HfTi2RhN in P4/mmm by ML-r2SCAN => plasma frequency ωp 3.16 eV
PtIn₂/AlN(0001) by ML-r2SCAN => interfacial energy 2.25 J m-2
FrGeCrF₆ in Imma by ML-r2SCAN+U => hole mass 4.3 m_0
CuGa₂RhS₅ in Pc by ML-r2SCAN+rVV10 => orientation-averaged linear expansion coefficient α(300 K) 7.7 ppm/°C
Pb(CO3)2 in P21/c, at 300 K by ML-r2SCAN => lattice thermal conductivity κl in the absence of isotopic disorder 1.84 W/mK
amorphous Si36P21S43 by ML-r2SCAN+rVV10 (remark: a learned potential made the glass) => E-modulus 23.0 GPa
amorphous W82Ti18 by ML-r2SCAN (remark: a learned potential made the glass; the modulus is about 15% above a fully relaxed glass's) => E-modulus 198 GPa
interface of In₀.₆₂₅Al₀.₀₆₂₅Ga₀.₃₁₂₅As with AlSb on InP(001) by ML-HSE06+SOC (remark: this method failed a lab check) => conduction band offset (AlSb relative to In₀.₆₂₅Al₀.₀₆₂₅Ga₀.₃₁₂₅As) 0.88 eV
Ca₅Ga₆O₁₄ in Cmc2₁, point defect Mn_Ga by ML-HSE06 (remark: further charges may be stable) => (1−/0) defect level above the top of the valence band 3.33 eV
Ni(ClO3)2 in P21 by ML-r2SCAN+U => E_f -0.29 eV atom⁻¹
NiPt2Ti3(PO4)6 in R3 by ML-r2SCAN+U => hole mass 16.1 m_0
Ca0.5Pb0.5GeO3/SrZr0.25Ti0.75O3 on SrTiO3(001) by an ML model of a dielectric-dependent hybrid+SOC (remark: this method failed a lab check) => conduction band offset (SrZr₀.₂₅Ti₀.₇₅O₃ relative to Ca₀.₅Pb₀.₅GeO₃) 1.18 eV
Immm K₂PtS₂(001)/P4̄m2 AlInP₂(100) [zincblende (110)] by ML-r2SCAN+rVV10 with HSE06 band edges => valence band offset (K₂PtS₂ relative to AlInP₂) 1.31 eV
Co2Ti2O7 in C2/c, interstitial Ti, in the growth that favours it most by ML-r2SCAN with HSE06 band edges (remark: further charges may be stable) => energy of defect formation with the Fermi level at the gap centre 1.83 eV
Mg3Ga10As12 in P3m1, Li on Mg's site by ML-r2SCAN with HSE06 band edges (remark: further charges may be stable) => (1−/0) defect level above the top of the valence band 0.04 eV
Ni₂Cd₃O₅ in P2₁/c by ML-r2SCAN+U => bulk modulus B0 161 GPa
Bi₂Te₂Se in R3̄m, point defect Hᵢ by ML-DD-RSH-CAM (remark: further charges may be stable) => (0/1+) defect level above the top of the valence band 0.62 eV
hafnium titanate (HfTiO₄) in I4₁/a, point defect Gd_Ti, optimal growth conditions for forming the defect by ML-r2SCAN with HSE06 band edges (remark: further charges may be stable) => energy of defect formation with the Fermi level at the gap centre 0.64 eV
amorphous Sn14As3Se73Te10 by ML-r2SCAN with HSE06's shift (remark: a learned potential made the glass; this method failed a lab check) => predicted Tauc band gap 1.15 eV
amorphous In54Al41Zn5 oxide by ML-r2SCAN (remark: a learned potential made the glass) => εs 12.8
Sb(011̄2)/monolayer ZrS₂ by ML-r2SCAN+rVV10 => work of separation without relaxation 0.37 J m-2
F4̄3m InP(111)A/R3̄m Bi₂Se₃(0001), coincidence cell 2 by ML-r2SCAN+rVV10 (remark: this method failed a lab check) => separation work 0.42 J m-2
La₂Sc₃B₃O₁₂ in C2/m, temperature: 300 by ML-r2SCAN => isotope-pure κph at T = 300 K, averaged over directions (BTE, r2SCAN) 3.4 W/mK
largely disordered NiPb on a HfSiO₄ substrate by ML-r2SCAN (remark: a learned potential made the glass; this method failed a lab check) => WF_eff 4.29 eV